Machine-learning estimates, not calculations

Ta2Se3(10-1) on an InP(110) substrate by ML-predicted r2SCAN+rVV10 (remark: this method failed a lab check: work of separation) → work of separation 0.33 J/m²